Within an ML model of a learned potential, melt-quenched amorphous Ga₉Ge₉Si₁₄As₂₁Se₄₇ is found to have a density ρ of 4.04 g/cc.
Hf2Ta2O8(SO4) in Cc was studied in ML-DFT-HSE06, where its estimated band gap equals 5.40 eV.
Within an ML model of a learned potential, amorphous Si77Al18Y5 oxynitride with 6% N is found to have a density ρ of 2.47 g/cc.
La3Ga5Sb4Ru4Rh4 in F-43m was studied in ML-DFT-r2SCAN, where its plasma energy equals 1.89 eV.